Estimates, from a fitted model

Columns: ML-estimated band gap [eV]; ML-estimated thermal conductivity [W/m·K]; ML-estimated Debye temperature [K]
SiCu7S5O: 1.85 0.9 293
CsDyCdS3: 3.20 1.1 197
SmYbS3: 1.77 1.3 272
Zn6O5Cl2: 3.65 5.0 317
As0.2V1.8O5: 2.12 2.9 463
K2La4MnP2Se12: 1.79 0.9 196
KYSe2: 3.27 3.2 256
SrZrO0.22Se2.78: 1.42 0.9 244